Surrogate-model predictions (not simulated directly)

## monoclinic KNd₅P₂O₁₃ (C2/m)
ML-r²SCAN results
distance to the next conduction band: 0.22 eV

## AgCd2InS4 (I-42m)
ML-r²SCAN results
distance to the next conduction band: 2.26 eV

## triclinic PbC₂NH₈I₂Br (P1)
ML-r²SCAN results
distance to the next conduction band: 0.38 eV

## cubic Rb₂TlScBr₆ (Fm-3m)
ML-r2SCAN+rVV10 results
distance to the next conduction band: 0.00 eV

## monoclinic Tl₂UGeSe₄ (P2/m)
ML-r²SCAN results
distance to the next conduction band: 0.17 eV

## triclinic C₂₂H₁₆V₂O₈ (P-1)
ML-r2SCAN+rVV10 results
distance to the next conduction band: 0.07 eV

## Ge2C3N3H5I2 (P-1)
ML-r2SCAN+rVV10 results
distance to the next conduction band: 0.24 eV

## rhombohedral SrTl₂S₂ (R-3m)
ML-r2SCAN+rVV10 results
distance to the next conduction band: 0.47 eV

## Tl2CeAu2S4 (C2/m)
ML-r²SCAN results
distance to the next conduction band: 0.04 eV

## Pb15H10B2OS (P-1)
ML-r2SCAN+rVV10 results
distance to the next conduction band: 0.31 eV

## tetragonal Cs₃Cd₂F₇ (I4/mmm)
ML-r²SCAN results
distance to the next conduction band: 1.01 eV

## monoclinic Ge₂MnSe₄ (P2₁/c)
ML-r2SCAN+rVV10 results
distance to the next conduction band: 0.03 eV